ML-r2SCAN+U+rVV10 and HSE06 gives NiTa2H12 [P-1] a low-frequency dielectric constant of 8.4.
ML-r2SCAN and HSE06 gives SrRuTaO6 [P312] a low-frequency dielectric constant of 18.6.
ML-r2SCAN+U, with HSE06's ε∞ predicts that Ba9Ca3In4Fe8O30 [P1] has a low-frequency dielectric constant of 20.2.
ML-r²SCAN predicts that Ba2HfO4 [C2/m] has a low-frequency dielectric constant of 28.1.
ML-r2SCAN+U and HSE06 predicts that Ca6Mg5Fe5O16 [Cm] has a low-frequency dielectric constant of 15.7.
ML-r2SCAN+U, with HSE06's ε∞ gives MgS2O3 [Pnma] a low-frequency dielectric constant of 6.13.
ML-r²SCAN gives Li2ZrTeO6 [R-3] a low-frequency dielectric constant of 20.9.
ML-r2SCAN+U+rVV10 and HSE06 predicts that Co(SbF3)2(SbF6)2 [R-3] has a low-frequency dielectric constant of 7.2.